Surrogate-model predictions

| formula | method | remark | interfacial work of separation [J/m²] |
|---|---|---|---|
| VP(10-10) grown on PdSb<sub>2</sub>(100) | estimated r2SCAN+rVV10 | - | 1.4 |
| Fm-3m Al(111) on Pnma Cd2GeAs4(001) | estimated r2SCAN+rVV10 | this method failed a lab check: work of separation | 0.8 |
| BaNbO<sub>3</sub>(100) grown on ThGe(100) | estimated r2SCAN+rVV10 | - | 1.5 |
| HfSiS(001) grown on HfGeO<sub>4</sub>(001) | estimated r2SCAN+rVV10 | this method failed a lab check: work of separation | 1.3 |
| TiH<sub>2</sub>(101) grown on ZrB<sub>12</sub>(100) | estimated r2SCAN+rVV10 | - | 2.7 |
| PdHg(110) grown on YB<sub>6</sub>(111) | estimated r2SCAN+rVV10 | - | 1.6 |
| TaN(10-10) (P-6m2) grown on BaMgF<sub>4</sub>(010) | estimated r2SCAN+rVV10 | this method failed a lab check: work of separation | 0.5 |
| Pnma CaZrO3(001) on F-43m GaAs(110) | estimated r2SCAN+rVV10 | - | 1.2 |
| Cu<sub>3</sub>TaSe<sub>4</sub>(100) grown on CaZrO<sub>3</sub>(010) | estimated r2SCAN+rVV10 | - | 1 |
| Nb(111) grown on Nb<sub>3</sub>Ge(111) | estimated r2SCAN+rVV10 | - | 4.2 |
| P63/mmc Ti2GaN(0001) on Pm-3m TiIr3(110) | estimated r2SCAN+rVV10 | - | 6.3 |
| TiN(001)/TiAl-terminated Ti<sub>3</sub>AlC(111) (antiperovskite structure) interface | estimated r2SCAN+rVV10 | this method has passed no lab check, and failed one on pairs that react | 2.7 |
| InAs(111)A grown on ThCl<sub>4</sub>(100) | estimated r2SCAN+rVV10 | - | 0.4 |
| CuAu<sub>3</sub>(111) grown on SiC<sub>2</sub>N<sub>4</sub>(111) | estimated r2SCAN+rVV10 | this method failed a lab check: work of separation | 0.8 |
| RuSi(100) grown on Ba<sub>2</sub>ZnAs<sub>2</sub>(010) | estimated r2SCAN+rVV10 | - | 1.8 |
| In(110) grown on HfSiO<sub>4</sub>(101) | estimated r2SCAN+rVV10 | this method failed a lab check: work of separation | 0.9 |
| Co(0001)/Si-terminated W<sub>5</sub>Si<sub>3</sub>(110) (W5Si3 structure) interface | estimated r2SCAN+rVV10 | this method has passed no lab check, and failed one on pairs that react | 4.2 |
| Sb(0001) grown on Rb<sub>2</sub>PtS<sub>2</sub>(001) | estimated r2SCAN+rVV10 | this method failed a lab check: work of separation | 0.3 |
| Cr(100) grown on Li(110) | estimated r2SCAN+rVV10 | - | 1.9 |
| Nb<sub>3</sub>Ge(110) grown on fcc Co(111) | estimated r2SCAN+rVV10 | - | 3.9 |
| LaGa<sub>2</sub>(10-11) grown on Ag<sub>2</sub>BaS<sub>2</sub>(0001) | estimated r2SCAN+rVV10 | this method failed a lab check: work of separation | 1.4 |
| SnF<sub>4</sub>(001) grown on SrBi<sub>2</sub>Ta<sub>2</sub>O<sub>9</sub>(100) | estimated r2SCAN+rVV10 | - | 0.4 |
| IrSi(010) grown on WS<sub>2</sub>(0001) | estimated r2SCAN+rVV10 | this method failed a lab check: work of separation | 1.3 |
| Fe(110) grown on Pd<sub>3</sub>Sn(110) | estimated r2SCAN+rVV10 | - | 3.7 |